{"formula": "intermetallic Y₄Zr₅Zn₈In", "sg": "Cmmm", "xc": "ML-r²SCAN", "interband contribution to ε2 at 2 eV": 23}
{"formula": "Ca2RuGe3", "sg": "P6/mmm", "xc": "ML-r²SCAN", "interband contribution to ε2 at 2 eV": 15}
{"formula": "hafnium zirconium nitride Hf₃ZrN₄", "sg": "Cmmm", "xc": "ML-r²SCAN", "interband contribution to ε2 at 2 eV": 1.1}
{"formula": "intermetallic Gd₂CuSn₂", "sg": "C2/m", "xc": "ML-r²SCAN", "interband contribution to ε2 at 2 eV": 18}
{"formula": "calcium iron silicide CaFe₄Si₈", "sg": "I4/mmm", "xc": "ML-r²SCAN", "interband contribution to ε2 at 2 eV": 16}
{"formula": "intermetallic Cu₄Zn", "sg": "I4/mmm", "xc": "ML-r²SCAN", "interband contribution to ε2 at 2 eV": 1.7}
{"formula": "zirconium titanium nitride Zr₅TiN₂", "sg": "C2", "xc": "ML-r²SCAN", "interband contribution to ε2 at 2 eV": 20}
{"formula": "Y6Al16ZnIrRh", "sg": "Amm2", "xc": "ML-r²SCAN", "interband contribution to ε2 at 2 eV": 25}
{"formula": "holmium ruthenium boride HoRuB₄", "sg": "Pbam", "xc": "ML-r²SCAN", "interband contribution to ε2 at 2 eV": 14}
{"formula": "intermetallic PtRh₄Pd", "sg": "P4/mmm", "xc": "ML-r²SCAN", "interband contribution to ε2 at 2 eV": 26}
{"formula": "lanthanum magnesium platinum silicide LaMg₂PtSi", "sg": "I4mm", "xc": "ML-r²SCAN", "interband contribution to ε2 at 2 eV": 22}
{"formula": "thulium tin nitride Tm₄Sn₂N", "sg": "C2/m", "xc": "ML-r²SCAN", "interband contribution to ε2 at 2 eV": 15}
{"formula": "Mn₈Al₃HgAu₆C₂", "sg": "I4̄c2", "xc": "ML-r²SCAN", "interband contribution to ε2 at 2 eV": 19}
{"formula": "intermetallic Hf₆WZn₅", "sg": "Cmmm", "xc": "ML-r²SCAN", "interband contribution to ε2 at 2 eV": 24}
{"formula": "intermetallic Ba₅Sn", "sg": "C2/m", "xc": "ML-r²SCAN", "interband contribution to ε2 at 2 eV": 11}
{"formula": "intermetallic InVRhIr", "sg": "Imm2", "xc": "ML-r²SCAN", "interband contribution to ε2 at 2 eV": 32}
{"formula": "Hf₅Ti₅Ir₅Pt₂Rh₃", "sg": "F4̄3m", "xc": "ML-r²SCAN", "interband contribution to ε2 at 2 eV": 15}
{"formula": "Dy₁₀Ag₁₂Ir₅Pd₅Ru₈", "sg": "P6̄m2", "xc": "ML-r²SCAN", "interband contribution to ε2 at 2 eV": 23}
{"formula": "intermetallic ScHfAu₂Sn₂", "sg": "P3m1", "xc": "ML-r²SCAN", "interband contribution to ε2 at 2 eV": 24}
{"formula": "intermetallic FeNi₄Ba₅", "sg": "P4/mmm", "xc": "ML-r²SCAN", "interband contribution to ε2 at 2 eV": 14}
{"formula": "La₂SiC", "sg": "I4̄2d", "xc": "ML-r²SCAN", "interband contribution to ε2 at 2 eV": 14}
{"formula": "intermetallic Ba₃MgInAg₃", "sg": "Pbcn", "xc": "ML-r²SCAN", "interband contribution to ε2 at 2 eV": 11}
{"formula": "platinum magnesium germanide Pt₂MgGe₂", "sg": "Pm", "xc": "ML-r²SCAN", "interband contribution to ε2 at 2 eV": 20}
{"formula": "calcium copper silicide CaCuSi₃", "sg": "P2/m", "xc": "ML-r²SCAN", "interband contribution to ε2 at 2 eV": 17}
{"formula": "silver gold germanide AgAu₅Ge₈", "sg": "P6̄m2", "xc": "ML-r²SCAN", "interband contribution to ε2 at 2 eV": 25}
{"formula": "intermetallic Ta₂Pd₉Ag", "sg": "I4/mmm", "xc": "ML-r²SCAN", "interband contribution to ε2 at 2 eV": 37}
{"formula": "intermetallic BaRhMg₅", "sg": "P4/mmm", "xc": "ML-r²SCAN", "interband contribution to ε2 at 2 eV": 12}
{"formula": "intermetallic Sc₃ZrCu₂", "sg": "P4mm", "xc": "ML-r²SCAN", "interband contribution to ε2 at 2 eV": 15}
{"formula": "intermetallic Ca₂LaCu₆", "sg": "Imma", "xc": "ML-r²SCAN", "interband contribution to ε2 at 2 eV": 10}
{"formula": "intermetallic ScSn₃", "sg": "Pmm2", "xc": "ML-r²SCAN+rVV10", "interband contribution to ε2 at 2 eV": 27}
{"formula": "intermetallic Y₂CuAu₃", "sg": "Pmm2", "xc": "ML-r²SCAN", "interband contribution to ε2 at 2 eV": 8}
{"formula": "La₁₀Sb₃Te₃", "sg": "P6̄2m", "xc": "ML-r²SCAN+rVV10", "interband contribution to ε2 at 2 eV": 8}